Approximate values from a learned model for possibly hypothetical materials

Lu7Sc3Po3O12 in P-1, No. 2 by ML-r²SCAN => electronic permittivity 6.37
Bi2NiO4 in C2/m, No. 12 by ML-HSE06 => electronic permittivity 5.61
Sr6LuAl(FeO3)6 in R-3, No. 148 by ML-HSE06 => electronic permittivity 3.97
CdBa3Se4 in Amm2, No. 38 by ML-HSE06 => electronic permittivity 5.14
CuMoO3F2 in P21/m, No. 11 by ML-PBEsol+U => electronic permittivity 4.32
Pr3TaO7 in Cmcm, No. 63 by ML-HSE06 => electronic permittivity 4.19
Mg2ZnTe3 in Cc, No. 9 by ML-r²SCAN => electronic permittivity by r2SCAN 5.77
AlSbO4 in C2/m, No. 12 by ML-HSE06 => electronic permittivity 3.31